Learned estimates of DFT results for possibly hypothetical materials

When Au2Pd3Zn6 (P-1, #2) is calculated with ML-DFT-r2SCAN, the states at the Fermi level is 0.272 per eV per atom. When Ga3GeP4Si4Ta12 (P4/mcc, #124) is calculated with ML-DFT-r2SCAN, the cohesive energy is 6.39 eV/atom. We ran ML-r²SCAN+U and HSE06 on HgCrO2 (R-3m) and found that its total infrared intensity is 2548 km/mol. When Ba2CaCoO6 (I4/mmm, #139) is calculated with ML-r²SCAN+U, the distance to the next conduction band of its spin is 0.15 eV. We ran ML-DFT-r2SCAN on AlO5RhZr (Pca21, #29) (at 300 K) and found that its lattice thermal diffusivity is 3.02 mm²/s. When Ag4BiCo3O12 (Cm, #8) is calculated with ML-r²SCAN+U shifted to the HSE06 gap, the birefringence at long wavelengths is 0.37. When Er2O7Ti2 pyrochlore is calculated with ML-DFT-r2SCAN, the widest phonon gap is 79 cm-1. When GdTa7Ga8Pd7Rh7 (P21/c) is calculated with ML-DFT-r2SCAN, the states at Fermi level with spin-orbit coupling is 0.398 per eV per atom. When Li2O4Rb2Si (C2/m, #12) (at 300 K) is calculated with ML-DFT-r2SCAN, the frequency below which heat is carried (50%) is 49.8 cm-1. When Cr12Ga3Ni6O24Se8Zn3 (P-1, #2) is calculated with ML-DFT-r2SCAN, the magnetisation is 0.036 T. We ran ML-DFT-r2SCAN on BaPd2Sn9 (R-3m) and found that its states at the Fermi level is 0.457 per eV per atom. When O72RaSr11V24 (Pm, #6) is calculated with ML-DFT-r2SCAN, the density is 3.76 g/cm³.